Estimates, from a fitted model

# ML-estimated thermal conductivity [W/m·K]; ML-estimated Debye temperature θ_D [K]
Al₀.₃₅Ga₀.₆₅N is 33, 700
Zn0.97Be0.03S is 11, 350
CsTl₂Cd₂I₃Cl₄ is 0.27, 120
Ho₃Al₅O₁₂ is 9, 640
Cs₃PtO₃F is 0.8, 160
Mo₀.₆₉W₀.₃₁S₀.₄Se₁.₆ is 22, 250
BaIn₂Se₂S₂ is 1.0, 200
NiSiN₂ is 25, 710